# Surrogate-model predictions for possibly hypothetical materials

[ML-DFT-r2SCAN] Ti3TaN4 (space group Pm-3m): elastic constant (C11) = 630 GPa
[ML-DFT-r2SCAN] trigonal GdMgPt2Ga2 (space group P-3m1, #164): elastic constant (C11) = 212 GPa
[ML-DFT-r2SCAN] tetragonal ScRuRhP2 (space group I-4m2, #119): elastic constant (C11) = 314 GPa
[ML-DFT-r2SCAN] tetragonal Rh4Ag3Ga (space group I4/mmm, #139): elastic constant (C11) = 246 GPa
[ML-DFT-r2SCAN] monoclinic Ta2MoC3 (space group C2/m, #12): elastic constant (C11) = 597 GPa
[ML-DFT-r2SCAN] hexagonal Cr4GaZn5 (space group P63/mmc, #194): elastic constant (C11) = 178 GPa
[ML-DFT-r2SCAN] rhombohedral Li9Eu3Y4Co8 (space group R-3m, #166): elastic constant (C11) = 71 GPa
[ML-DFT-r2SCAN] SrMnSi2 (space group Cmcm): elastic constant (C11) = 124 GPa
[ML-DFT-r2SCAN] hexagonal La6RuGa2 (space group P-62m, #189): elastic constant (C11) = 62 GPa
[ML-DFT-r2SCAN] SrAlCoAu (space group Cm): elastic constant (C11) = 102 GPa
[ML-DFT-r2SCAN] tetragonal Zr2AuPd (space group P4/mmm, #123): elastic constant (C11) = 174 GPa
[ML-DFT-r2SCAN] orthorhombic Sc3CoGe2 (space group Pnma, #62): elastic constant (C11) = 160 GPa